A fitted model's guesses for materials that may not exist

ML-HSE run on Mg₂HfO₄ in C2/m, N at the O position (remark: further charges may be stable) finished: (0/-) defect level above the top of the valence band = 2.25 eV
ML-r2SCAN with HSE06 band edges run on Al₄AsP₃ in P-43m, Mn at the Al position (remark: further charges may be stable) finished: (0/-) defect level above the top of the valence band = 0.84 eV
ML-r2SCAN with HSE06 band edges run on CeOI₂ in R3m, Cl at the O position (remark: further charges may be stable) finished: (0/-) defect level above the top of the valence band = 1.27 eV
ML-r2SCAN with HSE06 band edges run on Na₁₄Cd₂O₉ in P-3, Br at the O position (remark: further charges may be stable) finished: (0/-) defect level above the top of the valence band = 3.16 eV